Crystal, Symmetry, Theory, Remark, Result
(SiO2)0.551(Al2O3)0.254(La2O3)0.196 glass, -, ML-r2SCAN+rVV10, a learned potential made the glass, E 85 GPa
Al3As4K6Li3Sb2, C222, ML-hybrid DFT (HSE06), -, predicted bandgap 1.71 eV
(0001)-oriented Hg2LiS2 surface, P-3m1, an ML model of the study of adsorption in HSE06 (starting from r2SCAN's structures), -, ΔE_H* (HSE06) 0.15 eV
C10H10Cl2TiN2O2, C2/c, ML-r2SCAN+rVV10, -, predicted bandgap 2.51 eV
Pr0.7Ga0.3O1.5 gate dielectric on 4H-SiC, -, ML-r2SCAN with hybrid band edges, a learned potential made the glass; this method failed a lab check; 4f levels left out, conduction band offset of Pr0.7Ga0.3O1.5 with respect to 4H-SiC -0.02 eV
Ba3InZn10, Immm, ML-DFT (r2SCAN), -, predicted bandgap 0.00 eV
PdSn–SiGe (110) interface, -, ML-r2SCAN with HSE06 band edges, this method failed a lab check, Schottky barrier height for electrons 0.78 eV
CuO4Ru, P2/c, ML-hybrid DFT (HSE06), -, predicted bandgap 0.40 eV